Task: estimate the ML-r2SCAN result for a-Zn0.76W0.13Hf0.11O1.37 (remark: a learned potential made the glass).
Answer: static dielectric constant 15.1